Estimated by a model fitted to DFT

According to ML-predicted HSE06 hybrid DFT, the complex formed by Ta substituting for Hf and Cu substituting for Hf in monoclinic hafnium(IV) oxide (P2₁/c, No. 14) (remark: shallow levels aren't counted) has a transition level above valence band (0/-1) of 1.73 eV.